{"compound": "YPt15Al4", "space_group": "P4/mmm", "method": "ML-hybrid DFT (HSE06)", "predicted Eg [eV]": 0.00}
{"compound": "C10H10BrF6N2V", "space_group": "P21/c", "method": "ML-hybrid DFT (HSE06)", "predicted Eg [eV]": 3.31}
{"compound": "orthorhombic Sr2ZnS3", "space_group": "Pnma, #62", "method": "ML-G0W0 with spin-orbit coupling", "predicted Eg [eV]": 4.05}
{"compound": "SrSc2Fe2O7", "space_group": "I4mm", "method": "ML-hybrid DFT (HSE06)", "predicted Eg [eV]": 3.47}
{"compound": "monoclinic KMgVSe4", "space_group": "Pm, #6", "method": "ML-hybrid DFT (HSE06)", "predicted Eg [eV]": 1.64}
{"compound": "monoclinic K3NbTeSe3", "space_group": "Pm, #6", "method": "ML-hybrid DFT (HSE06)", "predicted Eg [eV]": 2.26}
{"compound": "Na2Hg2OsO6", "space_group": "C2/m", "method": "ML-hybrid DFT (HSE06)", "predicted Eg [eV]": 1.73}
{"compound": "hexagonal Th2Ga6Cu2AuO", "space_group": "P-6m2, #187", "method": "ML-hybrid DFT (HSE06)", "predicted Eg [eV]": 0.00}
{"compound": "monoclinic Mg2(CH2O2N)(BO3)", "space_group": "P21, #4", "method": "ML-hybrid DFT (HSE06)", "predicted Eg [eV]": 6.40}
{"compound": "triclinic ScIn3P4", "space_group": "P-1, #2", "method": "ML-hybrid DFT (HSE06)", "predicted Eg [eV]": 1.73}
{"compound": "Rb2BiBr5", "space_group": "I4mm", "method": "ML-hybrid DFT (HSE06)", "predicted Eg [eV]": 3.47}
{"compound": "trigonal LaSc9Al2Co4Ir10", "space_group": "P3m1, #156", "method": "ML-hybrid DFT (HSE06)", "predicted Eg [eV]": 0.00}
{"compound": "V2CoB2F15", "space_group": "P4/ncc", "method": "ML-hybrid DFT (HSE06)", "predicted Eg [eV]": 3.32}
{"compound": "hexagonal BaLaTi4N7", "space_group": "P63mc, #186", "method": "ML-hybrid DFT (HSE06)", "predicted Eg [eV]": 1.99}
{"compound": "Zn2SnSiAs4", "space_group": "I-42m", "method": "ML-hybrid DFT (HSE06)", "predicted Eg [eV]": 0.80}
{"compound": "monoclinic Ca3MnN3", "space_group": "C2/m, #12", "method": "ML-hybrid DFT (HSE06)", "predicted Eg [eV]": 1.09}